Estimates for ideal, clean interfaces

Crystal	Method	Remark	Work of separation [J/m²]
Nb3Pt(110)/SrAl4O7(001) interface	estimated r2SCAN+rVV10	this method failed a lab check: work of separation	2.2
P63/mmc Mg(0001) on Pm-3m K3OI(110)	estimated r2SCAN+rVV10	this method failed a lab check: work of separation	0.2
LaMg2(111)/InS(101) interface	estimated r2SCAN+rVV10	this method failed a lab check: work of separation	2.3
MgIn2S4(100)/Ba2OTe(001) interface	estimated r2SCAN+rVV10	-	0.6